Properties predicted by machine learning for known or invented materials (not simulated directly).

According to ML-r²SCAN+rVV10, P42/n Zr3Ge(100) on Pm-3m HoMg(110) (remark: this method failed a lab check) has a work of interfacial separation of 2.62 J m⁻².

At the ML-r²SCAN+rVV10 level, a Ga2Se3(010)/monoclinic Ga2O3(100) stack (remark: this method failed a lab check) shows a work of interfacial separation of 0.49 J m⁻².

At the ML-r²SCAN+rVV10 level, Im-3m Mo(100) on I-42d AgInS2(110) (remark: this method failed a lab check) shows a work of interfacial separation of 2.86 J m⁻².

According to ML-r²SCAN+rVV10, a body-centered cubic W(110)/WSe2(0001) stack (remark: this method failed a lab check) has a work of interfacial separation of 1.21 J m⁻².

At the ML-r²SCAN+rVV10 level, I4/mmm Sr4P2O(001) on Cm ScAl3N4(010) [wurtzite (11-20)] (remark: this method failed a lab check) shows a work of interfacial separation of 1.06 J m⁻².

At the ML-r²SCAN+rVV10 level, a Ti(10-10)/PtF4(110) stack (remark: this method failed a lab check) shows a work of interfacial separation of 6.96 J m⁻².

At the ML-r²SCAN+rVV10 level, Pnma BaH2(011) on I-42d AgInTe2(110) (remark: this method failed a lab check) shows a work of interfacial separation of 0.85 J m⁻².

At the ML-r²SCAN+rVV10 level, a NaBr(100)/Li2CN2(101) stack (remark: this method failed a lab check) shows a work of interfacial separation of 0.32 J m⁻².